# Neural-network predictions (not simulated directly)

tetragonal AlGaAs2(100) [zincblende (110)]/cubic GaP(110) heterojunction
functional: ML-r2SCAN+rVV10 with HSE06 band edges
conduction band offset E_c(AlGaAs2) − E_c(GaP): -0.28 eV

cubic PbS(100)/cubic YN(100) heterojunction
functional: ML-r2SCAN+rVV10 with HSE06 band edges
conduction band offset E_c(PbS) − E_c(YN): -0.39 eV

orthorhombic GdAlO3(001)/monoclinic As2S3(010) heterojunction
functional: ML-r2SCAN+rVV10 with HSE06 band edges
remark: 4f levels left out
conduction band offset E_c(GdAlO3) − E_c(As2S3): 2.70 eV

P2/c MgWO4(110) on C2/m BiSe2(100)
functional: ML-r2SCAN+rVV10 with HSE06 band edges
conduction band offset E_c(MgWO4) − E_c(BiSe2): 0.73 eV

C2/c Nb2O5(100) on Fm-3m SrS(100)
functional: ML-r2SCAN+rVV10 with HSE06 band edges
conduction band offset E_c(Nb2O5) − E_c(SrS): -1.80 eV

SiC(110) (F-43m)/cubic CdTe(110) heterojunction
functional: ML-r2SCAN+rVV10 with HSE06 band edges
conduction band offset E_c(SiC) − E_c(CdTe): 0.28 eV

tetragonal AgInS2(110)/cubic ZrOS(110) heterojunction
functional: ML-r2SCAN+rVV10 with HSE06 band edges
conduction band offset E_c(AgInS2) − E_c(ZrOS): -1.13 eV

orthorhombic ZrGeTe4(010)/cubic BaSnO3(110) heterojunction, lattice match 4
functional: ML-r2SCAN+rVV10 with HSE06 band edges
conduction band offset E_c(ZrGeTe4) − E_c(BaSnO3): 0.75 eV

monoclinic Ba2Bi2O5(100)/monoclinic Ag2SiS3(10-1) heterojunction
functional: ML-r2SCAN+rVV10 with HSE06 band edges
conduction band offset E_c(Ba2Bi2O5) − E_c(Ag2SiS3): -0.25 eV

tetragonal HgCdTe2(100) [zincblende (110)]/cubic BaO(100) heterojunction
functional: ML-r2SCAN+rVV10 with HSE06 band edges
conduction band offset E_c(HgCdTe2) − E_c(BaO): -1.92 eV

cubic RbF(100)/chalcopyrite MgGeP2(001) heterojunction
functional: ML-r2SCAN+rVV10 with HSE06 band edges
conduction band offset E_c(RbF) − E_c(MgGeP2): 2.04 eV

R-3 BiI3(0001) on F-43m InP(100)
functional: ML-r2SCAN+rVV10 with HSE06 band edges
conduction band offset E_c(BiI3) − E_c(InP): -0.96 eV

orthorhombic Pb2OClF(010)/orthorhombic BaZnOS(010) heterojunction
functional: ML-r2SCAN+rVV10 with HSE06 band edges
conduction band offset E_c(Pb2OClF) − E_c(BaZnOS): -0.97 eV

orthorhombic Ca2SnO4(010)/orthorhombic Rb2S3(110) heterojunction, lattice match 2
functional: ML-r2SCAN+rVV10 with HSE06 band edges
conduction band offset E_c(Ca2SnO4) − E_c(Rb2S3): 0.14 eV

tetragonal Cu2HgGeS4(001)/monoclinic TaON(100) heterojunction
functional: ML-r2SCAN+rVV10 with HSE06 band edges
conduction band offset E_c(Cu2HgGeS4) − E_c(TaON): 0.16 eV

cubic PbSe(111)/cubic CeO2(110) heterojunction
functional: ML-r2SCAN+rVV10 with HSE06 band edges
conduction band offset E_c(PbSe) − E_c(CeO2): -0.55 eV

NaCl-type NaI(100)/loellingite FeAs2(101) heterojunction
functional: ML-r2SCAN+rVV10 with HSE06 band edges
conduction band offset E_c(NaI) − E_c(FeAs2): 1.46 eV

hexagonal K3Sb(0001)/t-HfO2(001) heterojunction
functional: ML-r2SCAN+rVV10 with HSE06 band edges
conduction band offset E_c(K3Sb) − E_c(HfO2): -0.23 eV

Ia-3 Tm2O3(110) on P-421m BaSe3(100)
functional: ML-r2SCAN+rVV10 with HSE06 band edges
remark: 4f levels left out
conduction band offset E_c(Tm2O3) − E_c(BaSe3): 2.12 eV

triclinic Fe3Al2Si3(001)/cubic GaAs(111)A heterojunction, lattice match 3
functional: ML-r2SCAN+rVV10 with HSE06 band edges
conduction band offset E_c(Fe3Al2Si3) − E_c(GaAs): 0.00 eV

I4/mmm SrO2(001) on Fm-3m MgO(100), fit 2
functional: ML-r2SCAN+rVV10 with HSE06 band edges
conduction band offset E_c(SrO2) − E_c(MgO): -1.80 eV

Ia-3 Ho2O3(100) on R-3m RbLaO2(0001), fit 4
functional: ML-r2SCAN+rVV10 with HSE06 band edges
remark: 4f levels left out
conduction band offset E_c(Ho2O3) − E_c(RbLaO2): -0.90 eV

orthorhombic LaYO3(100)/orthorhombic Ag2O3(110) heterojunction
functional: ML-r2SCAN+rVV10 with HSE06 band edges
conduction band offset E_c(LaYO3) − E_c(Ag2O3): 4.59 eV

hexagonal LiO(11-20)/tetragonal SnO2(101) heterojunction
functional: ML-r2SCAN+rVV10 with HSE06 band edges
conduction band offset E_c(LiO) − E_c(SnO2): 2.33 eV

rhombohedral Bi2Se3(0001)/rhombohedral InGaZnO4(11-20) heterojunction
functional: ML-r2SCAN+rVV10 with HSE06 band edges
conduction band offset E_c(Bi2Se3) − E_c(InGaZnO4): -2.01 eV

monoclinic As2Se3(010)/antiferroelectric PbZrO3(001) heterojunction
functional: ML-r2SCAN+rVV10 with HSE06 band edges
conduction band offset E_c(As2Se3) − E_c(PbZrO3): -1.35 eV

L-Mg2NF(101)/trigonal CaMg2As2(10-11) heterojunction
functional: ML-r2SCAN+rVV10 with HSE06 band edges
conduction band offset E_c(Mg2NF) − E_c(CaMg2As2): 0.54 eV

Fd-3m C(100) on P63mc NiO(10-10), fit 3
functional: ML-r2SCAN+rVV10 with HSE06 band edges
conduction band offset E_c(C) − E_c(NiO): 2.53 eV

Fddd Ag2SO4(111) on P-4m2 InGaP2(100) [zincblende (110)]
functional: ML-r2SCAN+rVV10 with HSE06 band edges
conduction band offset E_c(Ag2SO4) − E_c(InGaP2): -0.15 eV

P63cm YInO3(10-10) on P-43n Ag3PO4(100)
functional: ML-r2SCAN+rVV10 with HSE06 band edges
conduction band offset E_c(YInO3) − E_c(Ag3PO4): 1.22 eV

hexagonal PbI2(0001)/rhombohedral ZnGeO3(0001) heterojunction
functional: ML-r2SCAN+rVV10 with HSE06 band edges
conduction band offset E_c(PbI2) − E_c(ZnGeO3): -1.69 eV

rhombohedral CrBr3(0001)/cubic La2Hf2O7(110) heterojunction
functional: ML-r2SCAN+rVV10 with HSE06 band edges
conduction band offset E_c(CrBr3) − E_c(La2Hf2O7): -3.81 eV